Estimates, from a fitted model

ML-estimated band gap [eV]
Gd3HoS6 [Pnnm], 2.04
Sn0.87B0.13O2 [P42/mnm], 3.94
La₂Co₀.₄Ni₀.₆IrO₆ [#14], 0.34
Cs₃Au₁.₅₄Sb₀.₄₆Br₉, 1.70
cadmium barium telluride (Cd₀.₉₅Ba₀.₀₅Te), 1.58
tin titanium oxide (Sn₀.₉₄Ti₀.₀₆O), 1.57
HoMoClO₄, 3.28
silver cadmium indium selenide (AgCd₂InSe₄), 1.14
cesium zirconium potassium oxide (Cs₂ZrK₂O₄), 4.09
Mg2Ge0.72Si0.28, 0.71
LaH6N2Cl3, 5.78
InH₆Br₃Se₃, 2.84
Co(BiS2)2, 0.79
Cu₀.₇₃₅Ga₀.₁₇₇₅Al₀.₅₃₂₅Ge₀.₂₈₅S₂, 2.32
Tl₆CoTe₂SeO₁₂, 2.56
Gd1.98Tb0.02O2S, 4.62
KGaGeSe₄, 2.38
sodium silver sulfide (Na₁.₉Ag₀.₁S), 2.66
calcium neodymium cobalt oxide (Ca₁.₁₄Nd₀.₈₆CoO₄) [#139], 1.67
Ba0.8Sr0.2O, 4.11
Zn₀.₇S₀.₉Ga₀.₃P₀.₁, 2.80
Ca0.2Sr0.8MnO3, 1.94
sodium nickel tin sulfide (Na₂NiSn₃S₈), 1.53
Rb₃LaSi₂O₇, 5.72